Compound  Symmetry  Theory  Second-order elastic constant C33 [GPa]
monoclinic potassium triniobate  P21/c, monoclinic  ML-DFT (r2SCAN)  118
rhombohedral BiCo4VSe8  R3m, rhombohedral  ML-DFT (r2SCAN)  121
trigonal Sn2Rh7  P-31m, trigonal  ML-DFT (r2SCAN)  356
ScPdRh4Al2  P4/mmm  ML-DFT (r2SCAN)  274
orthorhombic La3Ho3NbCo9O25  Pnma, orthorhombic  ML-DFT (r2SCAN)  353
monoclinic MgAlGaAg2  C2/m, monoclinic  ML-DFT (r2SCAN)  121
orthorhombic CaScGaO4  Imma, orthorhombic  ML-DFT (r2SCAN)  208
monoclinic Re3Sb4  C2/m, monoclinic  ML-DFT (r2SCAN)  244
Th2GaGe  Amm2  ML-DFT (r2SCAN)  161
monoclinic Mg2Ti4O9F2  C2/m, monoclinic  ML-DFT (r2SCAN)  237
monoclinic BaP2  Pm, monoclinic  ML-DFT (r2SCAN)  71
monoclinic Pd2NiMn  P21/m, monoclinic  ML-DFT (r2SCAN)  234
orthorhombic Cs3Au7  Cmmm, orthorhombic  ML-DFT (r2SCAN)  67
Y4Rh2C5  Pmm2  ML-DFT (r2SCAN)  254
rhombohedral TiCa6  R-3m, rhombohedral  ML-DFT (r2SCAN)  39
Mg2ScMoO6  P42/mnm  ML-r2SCAN+U  317
orthorhombic divanadium phosphide  Pmma, orthorhombic  ML-DFT (r2SCAN)  360
YbBiO4  P2/c  ML-DFT (r2SCAN)  238
orthorhombic Hf9Hg6B8N4  Fmm2, orthorhombic  ML-DFT (r2SCAN)  230
orthorhombic SrLa2Al5  Immm, orthorhombic  ML-DFT (r2SCAN)  92
orthorhombic CaLaTiCu  Amm2, orthorhombic  ML-DFT (r2SCAN)  59
trigonal ZrRh2Sn2  P-3m1, trigonal  ML-DFT (r2SCAN)  201
monoclinic rubidium hydroxide  P21/m, monoclinic  ML-DFT (r2SCAN)  36
hexagonal Sr3IrAu2Ga3  P-62m, hexagonal  ML-DFT (r2SCAN)  82
monoclinic CaTiRuO5  C2/c, monoclinic  ML-DFT (r2SCAN)  262
V4SiSe8  R-3m  ML-DFT (r2SCAN)  98
tetragonal Y4TiMg3  I4/mmm, tetragonal  ML-DFT (r2SCAN)  60
Ta3NbRu4  Pmmm  ML-DFT (r2SCAN)  358
SrY2CuO5  P4/mbm  ML-DFT (r2SCAN)  274
Ga4Si2Ge6Ir7Ru  C2/m  ML-DFT (r2SCAN)  286
La2Rh3IrGa4  P-4m2  ML-DFT (r2SCAN)  173
Al5V4Zn12Cu9Ag6  P-62m  ML-DFT (r2SCAN)  187